Values estimated by a neural network for possibly hypothetical materials (not first-principles results)

[ML-r2SCAN+rVV10] C11H11P3 (space group C2): estimated electronic band gap = 3.02 eV
[ML-r2SCAN+rVV10] Au2SiSe3 (space group P622): hole mass = 0.89 mₑ
[ML-r2SCAN+rVV10] 1L-GaTe/CoSi2(110): unrelaxed work of adhesion = 0.65 J/m²
[ML-r2SCAN+D3] GeTeS glass (atomic ratio Ge:Te:S = 47:47:6) (remark: a learned potential made the glass): formation energy = 0.03 eV atom⁻¹
[ML-r2SCAN on a learned potential's paths] Li2Be4SiP2 (space group I4/mmm), Li(i) migration, ion charge: 2, path: the easiest: migration barrier = 0.40 eV
[ML-r2SCAN+rVV10 with HSE06 band edges] Sn(100) on TiO2-ended BaTiO3(001): Φ_Bn = -0.04 eV
[ML-r2SCAN] Pt3BiSb2 (space group Cmcm): elastic shear modulus = 32.2 GPa
[ML-r2SCAN] K2Sc6Se3S6 (space group P-31m): estimated electronic band gap = 0.00 eV